W<sub>4</sub>PoO<sub>15</sub> (space group P-1)
functional: ML-r2SCAN+U
bulk modulus: 56 GPa